Crystal  Symmetry  Case  Functional  Remark  Result
amorphous In56K44 oxide  -  -  ML-r2SCAN+rVV10  a learned potential made the glass  E-modulus 54 GPa
K3Sc3PoSe5  P2_1/m, monoclinic  -  ML-HSE06  -  predicted energy gap 1.48 eV
SrSn0.5Ti0.5O3–NaTaO3 heterointerface, coherently strained to (001)-oriented SrSn0.25Ti0.75O3  -  -  an ML model of a dielectric-dependent hybrid with spin–orbit coupling  this method failed a lab check  conduction band discontinuity ΔE_c (positive if higher in the second layer) -0.88 eV
VNi2Ga on a Si(111) substrate  -  -  ML-r2SCAN with HSE06 band edges  this method failed a lab check  n-type SBH 0.44 eV
amorphous As40Se43Te17  -  -  ML-HSE06  a learned potential made the glass  predicted electronic gap not counting tail states 1.86 eV
melt-quenched amorphous Ge20In8Se41Si31  -  -  ML-r2SCAN  a learned potential made the glass  ε_s 14.9
MnCuAu4  P2_1, monoclinic  -  ML-LDA  -  E_form 0.00 eV atom⁻¹
P-6m2 TaN(10-10) on Ia-3 La2O3(110)  -  -  ML-r2SCAN+rVV10 with HSE06 band edges  this method failed a lab check  n-type SBH 1.94 eV
In0.3125Ga0.6875As0.75Sb0.25–In0.875Ga0.125P heterointerface, coherently strained to (001)-oriented In0.82Al0.18As  -  -  ML-HSE06 with spin–orbit coupling  this method failed a lab check  conduction band discontinuity ΔE_c (positive if higher in the second layer) 0.26 eV
amorphous Sn35Ge29Hf23Pd13 oxide  -  -  ML-r2SCAN+rVV10  a learned potential made the glass  E-modulus 104 GPa
EuPt4In  F-43m, cubic  -  ML-r2SCAN  -  electron-phonon resistivity at 300 K 46 μΩ·cm
Ba2TiO4(001) on ZrGeO4(001)  -  -  ML-r2SCAN+rVV10  this method failed a lab check  work per unit area to separate the interface into two free surfaces 0.87 J/m²
Ga(010)/YF3(001) (β-YF3 type)  -  -  ML-r2SCAN+rVV10 with HSE06 band edges  -  n-type SBH 4.17 eV
C3SnO7  Pca2_1, orthorhombic  -  ML-r2SCAN  -  predicted energy gap 3.80 eV
Pd3S(001) contact to rhombohedral GeTe(11-20)  -  -  ML-r2SCAN+rVV10 with HSE06 band edges  this method failed a lab check  n-type SBH 0.69 eV
Nb6O2C  P-31m, trigonal  (0001) surface plane  ML-r2SCAN  -  surface energy per unit area 2.03 J/m²
dibismuth triselenide  C2, monoclinic  migration of the selenium interstitial, path: the easiest  ML-r2SCAN+rVV10 on a learned potential's paths  -  migration barrier 0.51 eV
thorium nitride iodide  P4/nmm, tetragonal  yttrium replacing thorium  ML-DD-RSH-CAM  further charges may be stable  transition level ε(0/-1) measured from the VBM 0.56 eV
Ru(0001)/YOF(0001) (rhombohedral oxyfluoride type)  -  -  ML-r2SCAN+rVV10 with HSE06 band edges  -  n-type SBH 3.09 eV
AlInAs2(100) [zincblende (110)] deposited on Te4O9(0001)  -  -  ML-r2SCAN+rVV10 with HSE06 band edges  -  valence band discontinuity ΔE_v (positive if higher in the film) 2.55 eV
Ba3GeO  Imma  Ba migration by the interstitial mechanism, charge: 2, path: the easiest  ML-HSE06 on a learned potential's paths  -  migration barrier 0.03 eV
NbSiB3MoC2  I4/mmm  -  ML-r2SCAN  -  K_0 273 GPa
ScTa2N  I4/mmm, tetragonal  neutral nitrogen vacancy, μ_N at the N-rich limit  ML-r2SCAN  -  formation enthalpy 4.33 eV
HAlO2  R-3m, rhombohedral  (11-20) surface plane, from the bulk band edges  ML-r2SCAN  -  ionisation energy 7.14 eV
ErPW7N3  Imm2  -  ML-r2SCAN  4f levels left out  predicted energy gap 0.00 eV
melt-quenched amorphous S58Sn15Te27  -  -  ML-r2SCAN+D3  a learned potential made the glass  predicted electronic gap not counting tail states 1.23 eV
GaAs–AlAs0.125Sb0.875 heterointerface, coherently strained to (001)-oriented In0.625Al0.375As  -  -  ML-HSE06 with spin–orbit coupling  this method failed a lab check  conduction band discontinuity ΔE_c (positive if higher in the second layer) 0.77 eV
Lu2SnTe4  P2/m, monoclinic  -  ML-r2SCAN+rVV10  -  shear modulus μ 24.5 GPa
Na5Pr4Si4O16F  I-4, tetragonal  fluorine vacancy  ML-r2SCAN with HSE06 band edges  further charges may be stable; 4f levels left out  transition level ε(+1/0) measured from the VBM 4.93 eV
Sc3Fe20B6  Fm-3m, cubic  neutral scandium vacancy, μ_Sc at the Sc-rich limit  ML-r2SCAN  -  formation enthalpy 2.97 eV
ThTe2  P-3m1  (10-10) surface, from the bulk band edges  ML-HSE06  -  ionisation energy 5.88 eV
BiGaO3  Pnma  -  ML-r2SCAN+U  -  predicted energy gap 3.06 eV